Output of a DFT surrogate for real and hypothetical materials (not first-principles results):

[ML-r2SCAN+rVV10] Sn2WO4(100) (Pbcn, No. 60): E_vac − E_F = 4.08 eV
[ML-r²SCAN] Ba2Pt6SnAs (C2/m, No. 12): bulk modulus = 107 GPa
[ML-r²SCAN] PdCrO4 (C2/c) (remark: without LO-TO splitting): highest Γ-point phonon frequency = 894 cm⁻¹
[ML-r2SCAN+rVV10] amorphous Bi32Te26Ta24Nb18 oxide (remark: a learned potential made the glass): Young's modulus = 58 GPa
[ML-r²SCAN] RhAu2 (I4/mmm, No. 139): G = 39.0 GPa
[ML-r²SCAN] CrFe2Si (Pbam, No. 55): average linear thermal expansion coefficient at 300 K = 10.7 10⁻⁶/K
[an ML model of a dielectric-dependent hybrid+SOC] β-(Al0.75Ga0.25)2O3–β-(Al0.625Ga0.375)2O3 heterointerface grown on β-AlIn0.25Ga0.75O3(010) (remark: this method failed a lab check): E_c(β-Al1.25Ga0.75O3) - E_c(β-Al1.5Ga0.5O3) = -0.18 eV
[ML-r²SCAN] Sc3Be gate on Al2O3 (remark: a learned potential made the glass; this method failed a lab check): effective metal work function = 3.46 eV